Values estimated by a neural network for possibly hypothetical materials (not first-principles results).

| formula | space group | theory | direct absorption coefficient at 589 nm [per μm] |
|---|---|---|---|
| scandium(III) telluride | C2/m, no. 12 | ML-r²SCAN+rVV10 shifted to the HSE06 gap | 22 |
| MgSbTe2Br | C2/m | ML-r²SCAN+rVV10 shifted to the HSE06 gap | 8 |
| RaU(PO₄)₂ | C2/c, no. 15 | ML-r²SCAN+U shifted to the HSE06 gap | 0 |
| Cs₂TiO₂S | Cmcm, no. 63 | ML-r²SCAN shifted to the HSE06 gap | 0 |
| Ag₂CdSnS₄ | Pna2₁, no. 33 | ML-r²SCAN shifted to the HSE06 gap | 5 |
| FeHfRhAl | F4̄3m, no. 216 | ML-r²SCAN shifted to the HSE06 gap | 44 |
| La₈GaAl₇O₂₄ | Pm3̄m, no. 221 | ML-r²SCAN shifted to the HSE06 gap | 0 |
| CsPb₂I₅ | Cmmm, no. 65 | ML-r²SCAN+rVV10 shifted to the HSE06 gap | 0 |